Estimated by a model fitted to DFT

ML-HSE06 predicts that a complex of a Cu interstitial defect and C replacing Al ($\mathrm{Cu_{i}}$–$\mathrm{C_{Al}}$) in α-Al$_2$O$_3$ (remark: shallow levels aren't counted) has a (0/+1) donor level above the valence band of 4.16 eV. ML-r2SCAN predicts that $\mathrm{Mn_{i}}$ diffusion in zinc blende GaP (F$\bar{4}$3m) (q = +2) has a migration barrier of 0.85 eV. estimated HSE06 predicts that a complex of a native O interstitial and Al replacing Hf ($\mathrm{O_{i}}$–$\mathrm{Al_{Hf}}$) in o-HfO$_2$ (Pca2$_1$) has an E$_b$ for ($\mathrm{Al_{Hf}}$-$\mathrm{O_{i}}$) (q = -3) formed from $\mathrm{Al_{Hf}}$ (q = -1) + $\mathrm{O_{i}}$ (q = -2) (positive = bound) of 0.2 eV. ML-predicted HSE06 predicts that a complex of a C interstitial defect and Ni replacing W ($\mathrm{C_{i}}$–$\mathrm{Ni_{W}}$) in 2H-WSe$_2$ (remark: shallow levels aren't counted) has a (0/+1) donor level above the valence band of 0.28 eV. ML-HSE06 gives a complex of K replacing Sn and Hf replacing Sn (KSn–HfSn) in α-SnO (P4/nmm) an E$_b$ for ($\mathrm{Hf_{Sn}}$-$\mathrm{K_{Sn}}$) (q = -1) formed from $\mathrm{Hf_{Sn}}$ (q = 0) + $\mathrm{K_{Sn}}$ (q = -1) (positive = bound) of 0.01 eV. ML-HSE06 gives Sn on In's site next to interstitial Cu in bixbyite In2O3 (Ia-3) an E$_b$ for ($\mathrm{Sn_{In}}$-$\mathrm{Cu_{i}}$) (q = +3) formed from $\mathrm{Sn_{In}}$ (q = +1) + $\mathrm{Cu_{i}}$ (q = +2) (positive = bound) of -0.75 eV. surrogate HSE06 gives a complex of a Cl interstitial defect and Sc replacing Si ($\mathrm{Cl_{i}}$–$\mathrm{Sc_{Si}}$) in 4H-SiC an E$_b$ for ($\mathrm{Sc_{Si}}$-$\mathrm{Cl_{i}}$) (q = +1) formed from $\mathrm{Sc_{Si}}$ (q = 0) + $\mathrm{Cl_{i}}$ (q = +1) (positive = bound) of 0.97 eV. ML-predicted HSE06 predicts that a complex of Zr on the O site and Be replacing Zr (ZrO–BeZr) in monoclinic ZrO$_2$ (P2$_1$/c) (remark: shallow levels aren't counted) has a (0/+2) transition level above the valence band of 3.61 eV. ML-HSE06 predicts that a complex of a N interstitial defect and Sn replacing Si ($\mathrm{N_{i}}$–$\mathrm{Sn_{Si}}$) in α-quartz SiO$_2$ (P3$_2$21) (remark: shallow levels aren't counted) has a (−1/0) acceptor level above the valence band of 3.64 eV. estimated r2SCAN predicts that $\mathrm{Co_{i}}$ diffusion in hexagonal La$_2$O$_3$ (P$\bar{3}$m1) (q = +3) has a migration barrier of 1.43 eV. surrogate HSE06 gives a complex of Y replacing Sc and Si replacing Sc (YSc–SiSc) in cubic Sc$_2$O$_3$ an E$_b$ for ($\mathrm{Si_{Sc}}$-$\mathrm{Y_{Sc}}$) (q = +1) formed from $\mathrm{Si_{Sc}}$ (q = +1) + $\mathrm{Y_{Sc}}$ (q = 0) (positive = bound) of 0.26 eV. ML-predicted r2SCAN gives Ag migration by the vacancy mechanism in TiC (Fm-3m) (rock-salt, on C's site, paired with a vacancy of C) a migration barrier of 4.77 eV. ML-predicted HSE06 gives Cd on Si's site next to a vacancy of Hf in HfSiO4 (I41/amd) an E$_b$ for ($\mathrm{Cd_{Si}}$-$\mathrm{V_{Hf}}$) (q = -2) formed from $\mathrm{Cd_{Si}}$ (q = -2) + $\mathrm{V_{Hf}}$ (q = 0) (positive = bound) of 1.51 eV. ML-HSE06 predicts that a complex of an O-site vacancy and Sc replacing Ge (VO–ScGe) in alpha-quartz GeO$_2$ (P3$_1$21) (remark: shallow levels aren't counted) has a (−1/+1) transition level above the valence band of 3.56 eV. surrogate HSE06 predicts that a complex of a Na interstitial defect and Pd on a lattice site ($\mathrm{Na_{i}}$–$\mathrm{Pd_{Si}}$) in Si-I has an E$_b$ for ($\mathrm{Pd_{Si}}$-$\mathrm{Na_{i}}$) (q = -1) formed from $\mathrm{Pd_{Si}}$ (q = -1) + $\mathrm{Na_{i}}$ (q = +1) + e⁻ (positive = bound) of 0.78 eV. ML-predicted HSE06 gives a complex of a Cu interstitial defect and Lu replacing Sn ($\mathrm{Cu_{i}}$–$\mathrm{Lu_{Sn}}$) in tetragonal rutile SnO$_2$ (remark: shallow levels aren't counted) a (0/+1) donor level above the valence band of 2.04 eV.